Approximate values from a learned model for possibly hypothetical materials:

Y₂Zn₂O₅ (space group #160) by ML-HSE06 hybrid DFT (remark: without LO-TO splitting) -> ω_max(Γ) 669 cm⁻¹